# Approximate values from a learned model for possibly hypothetical materials (not simulated directly)

Formula & Symmetry & Functional & Predicted band-gap energy [eV] \\
\hline
Zr8FeN11 & Fm-3m & ML-DFT-r2SCAN & 0.00 \\
LaGaSiPd18Rh8 & Cmmm & ML-DFT-r2SCAN & 0.00 \\
Na6Hf4Th2V3N15 & Cc & ML-DFT-r2SCAN & 1.76 \\
CdZn4Ti4Se & R3m & ML-r2SCAN+rVV10 & 0.00 \\